These calculated values have been blurred a little, so none is exact

Calculations on the complex formed by a Sr-on-La substitution and a Hf-on-La substitution in A-La<sub>2</sub>O<sub>3</sub> with approximate HSE06 yield a transition level ε(-/2-) measured down from the CBM of 0.58 eV.

With approximate HSE06, we obtain for Ga on Si's site next to interstitial O in 4H-SiC in P63mc a transition level ε(+/0) measured down from the CBM of 2.33 eV.